The numbers that follow are not calculations or measurements: all are machine-learned estimates of what the specified method would give. Some random noise has been added.

The estimated r2SCAN data give the segregation energy (best interface site versus semiconductor bulk, negative values favour pile-up) for Zn substituting for Si where CoSi<sub>2</sub> meets Si(110) (remark: an idealized interface) as -1.6 eV.
If estimated r2SCAN is used for an interstitial Fe atom at the interface of Si(111) with an overlayer of Pt<sub>2</sub>Sn<sub>3</sub> (remark: an idealized interface), the resulting best-site segregation energy is -1.1 eV.
Question: For the Cu/Si(111) heterointerface hosting Ge on a host lattice site (remark: an idealized interface), what is the interface segregation energy (referenced to the dopant inside the semiconductor, negative if the best interface site attracts it) in estimated r2SCAN? Answer: about 0.3 eV.
For the Mn_i defect at the junction of ScPd<sub>3</sub> (relaxed from COD 1523568) and Si(001) (remark: an idealized interface), estimated r2SCAN gives the minimum segregation energy (interface minus semiconductor interior, at the most favourable site) as -1.10 eV.
For a substitutional S atom sitting between the HfN (rock salt) film and the SiGe(110) surface (remark: an idealized interface), estimated r2SCAN gives the interfacial dopant segregation energy as -2.4 eV.
With estimated r2SCAN, the segregation energy per dopant atom for the Y<sub>5</sub>Si<sub>3</sub>/Ge(001) heterointerface hosting substitutional C on the Ge site (remark: an idealized interface) is -0.7 eV.
As for the Ru_i defect at the junction of IrGa and Si(111) (remark: an idealized interface), the dopant segregation energy (positive if the dopant prefers the semiconductor interior to every interface site) with estimated r2SCAN comes out at -2.0 eV.
